Approximate values from a learned model for real and hypothetical materials.

[ML-r2SCAN+rVV10] CsBi (P2_12_12_1): estimated lowest direct bandgap including spin-orbit interaction = 0.4 eV
[ML-r2SCAN] Ca7CdSi2N8 (Pm): estimated lowest direct bandgap including spin-orbit interaction = 2.0 eV
[ML-HSE06] Rb5V2SnBiO8 (P1): estimated lowest direct bandgap including spin-orbit interaction = 2.5 eV
[ML-HSE06] ordered Ba0.5Sr0.5Ga2Te4 (P1): estimated lowest direct bandgap including spin-orbit interaction = 1.4 eV
[ML-r2SCAN+rVV10] K2Ni2PtSe4 (Fmmm): estimated lowest direct bandgap including spin-orbit interaction = 0.8 eV
[ML-GW (G₀W₀@r2SCAN)] BaGe(AsO4)2 (C2/m): estimated lowest direct bandgap including spin-orbit interaction = 6.5 eV
[ML-r2SCAN+rVV10] Cs6GaP3 (C2/c): estimated lowest direct bandgap including spin-orbit interaction = 1.1 eV
[ML-HSE06] Ho2SnTe2S9 (R32) (remark: 4f levels left out): estimated lowest direct bandgap including spin-orbit interaction = 1.6 eV
[ML-HSE06] Dion–Jacobson layered perovskite CsLaNb2O7: estimated lowest direct bandgap including spin-orbit interaction = 3.3 eV
[ML-HSE06] ordered BiOI0.75Cl0.25 (Amm2): estimated lowest direct bandgap including spin-orbit interaction = 1.8 eV
[ML-HSE06] Ag2PbSiO4 (Fmm2): estimated lowest direct bandgap including spin-orbit interaction = 2.8 eV
[ML-HSE06] MnSnF4 (P4/nmm): estimated lowest direct bandgap including spin-orbit interaction = 4.4 eV